Machine-learning estimates (not simulated directly)

a CoPb gate electrode on a-Al2O3, with 7 O/nm² at the interface was studied in ML-DFT (r2SCAN) (remark: a learned potential made the glass; this method failed a lab check), where its effective work function equals 4.95 eV.